Estimates, from a fitted model

Table. ML-estimated Debye temperature [K].
NiRhFe3: 357
V2Y: 225
CdBW3: 334
LaPt0.39Al1.61: 290
MnLa6CsH9N8: 292
KP2: 244
BaSi2Pd2: 262
CoGeFe3: 376
Ni10CsH13Te: 338
SrAg9Ge4: 216
Al2Mg3Ge3O12: 665
Na0.17Ca0.83Cu3Ru4O12: 517
AuCa: 185
Co8In9Ho26: 214
Nd3Ni5As3Pd2O9: 335
Be2MnSr2Sb2O2: 272